A fitted model's guesses

Within ML-HSE06, the (21-30) facet of Nb2O5 (niobium pentoxide) in P-31m, trigonal (from the bulk band edges) is found to have an ionization potential (IP) of 8.02 eV.

The (110) surface of Cu3TaS4 in P-43m (from the bulk band edges) was studied in ML-r2SCAN, where its ionization potential (IP) equals 4.91 eV.

LiSiB6 (011) in Cmce, orthorhombic (from the bulk band edges) was studied in ML-r2SCAN, where its ionization potential (IP) equals 5.49 eV.

Within ML-r2SCAN, the (100) surface of Cs2Hf2O5 in C2/m (from the bulk band edges) is found to have an ionization potential (IP) of 3.85 eV.

Sr2NiGe2O7 (110) in P-421m, tetragonal (from the bulk band edges) was studied in ML-HSE06, where its ionization potential (IP) equals 6.34 eV.

The (10-13) surface of KFe11O17 in P63/mmc (from the bulk band edges) was studied in ML-r2SCAN+U, where its ionization potential (IP) equals 5.55 eV.

The (010) surface of Ba4Ca4BeHgSe10 in Pnma (from the bulk band edges) was studied in ML-HSE06, where its ionization potential (IP) equals 4.92 eV.

PdClF2 (101) in P1, triclinic (from the bulk band edges) was studied in ML-r2SCAN, where its ionization potential (IP) equals 7.53 eV.

The (11-22) surface of CaGa2P2 in P63/mmc (from the bulk band edges) was studied in ML-HSE06, where its ionization potential (IP) equals 3.19 eV.

BaZn2Si3O9 (001) in Cmmm, orthorhombic (from the bulk band edges) was studied in ML-HSE06, where its ionization potential (IP) equals 6.46 eV.

The (100) surface of KNb3O8 in Cmcm (from the bulk band edges) was studied in ML-r2SCAN, where its ionization potential (IP) equals 6.41 eV.

Within ML-HSE06, Sr2YInTe5 (100) in Cmc21, orthorhombic (from the bulk band edges) is found to have an ionization potential (IP) of 5.15 eV.

Within ML-r2SCAN, In2TiSe5 (01-11) in P-3, trigonal (from the bulk band edges) is found to have an ionization potential (IP) of 5.77 eV.

The (010) surface of Cs2LiSb in Cmcm (from the bulk band edges) was studied in ML-HSE06, where its ionization potential (IP) equals 2.14 eV.

Within ML-r2SCAN, La3RhO6 (10-11) in R-3, rhombohedral (from the bulk band edges) is found to have an ionization potential (IP) of 3.97 eV.

C14H12Cl2N2O2Os (111) in C2/c, monoclinic (from the bulk band edges) was studied in ML-HSE06, where its ionization potential (IP) equals 6.04 eV.

The (010) surface of Mn2Sb2O7 in C2/m (from the bulk band edges) was studied in ML-r2SCAN+U, where its ionization potential (IP) equals 5.65 eV.

Within ML-r2SCAN, the (110) surface of Cu2ZnSnSe4 in Pmn21 (from the bulk band edges) is found to have an ionization potential (IP) of 4.89 eV.

RbAgO (001) in I4/mmm, tetragonal (from the bulk band edges) was studied in ML-r2SCAN+rVV10, where its ionization potential (IP) equals 3.69 eV.

Sb10Os3Ru2 (010) in Pnnm, orthorhombic (from the bulk band edges) was studied in ML-r2SCAN, where its ionization potential (IP) equals 4.97 eV.

The (10-10) surface of Ca5Ta4S15 in P-3c1 (from the bulk band edges) was studied in ML-HSE06, where its ionization potential (IP) equals 5.82 eV.

The (11-20) surface of Sr2YAsO6 in R-3 (from the bulk band edges) was studied in ML-HSE06, where its ionization potential (IP) equals 7.22 eV.

The (112) surface of SrLa2Zn2Te5S in P-4m2 (from the bulk band edges) was studied in ML-r2SCAN, where its ionization potential (IP) equals 4.94 eV.

Ba3Tb2O5Cl2 (001) in I4/mmm, tetragonal (from the bulk band edges) was studied in ML-r2SCAN (remark: 4f levels left out), where its ionization potential (IP) equals 5.72 eV.

ordered K1.5Na0.5SeO4 (0001) in P-3m1, trigonal (from the bulk band edges) was studied in ML-HSE06, where its ionization potential (IP) equals 6.74 eV.

Cs2In3B3Se10 (010) in Cmm2, orthorhombic (from the bulk band edges) was studied in ML-HSE06, where its ionization potential (IP) equals 4.99 eV.

Ho3GaO6 (100) in Cmc21, orthorhombic (from the bulk band edges) was studied in ML-HSE06 (remark: 4f levels left out), where its ionization potential (IP) equals 5.75 eV.

CsTlCrCl6 (301) in P21, monoclinic (from the bulk band edges) was studied in ML-HSE06, where its ionization potential (IP) equals 7.34 eV.

The (100) surface of YN in Fm-3m (from the bulk band edges) was studied in ML-r2SCAN, where its ionization potential (IP) equals 3.45 eV.

The (20-1) surface of BaNb2O6 in C2/m (from the bulk band edges) was studied in ML-HSE06, where its ionization potential (IP) equals 8.77 eV.

Rb3PaTe4 (100) in Cmmm, orthorhombic (from the bulk band edges) was studied in ML-HSE06, where its ionization potential (IP) equals 4.24 eV.

SrAs2 (102) in P21/c, monoclinic (from the bulk band edges) was studied in ML-r2SCAN+rVV10, where its ionization potential (IP) equals 3.59 eV.